# A fitted model's guesses for real and hypothetical materials

When orthorhombic SrBi2S4 [Cmcm] is calculated with ML-HSE06, the predicted band gap Eg is 1.51 eV.